{"formula": "Ni2TiSi2O8", "sg": "C2/m", "case": "neutral Ti vacancy, Ti-rich", "xc": "ML-r²SCAN+U", "ΔEf [eV]": 14.68}
{"formula": "Be₂ZnO₃", "sg": "No. 71", "case": "V_O⁰ defect, O-rich", "xc": "ML-DFT-r2SCAN", "ΔEf [eV]": 5.57}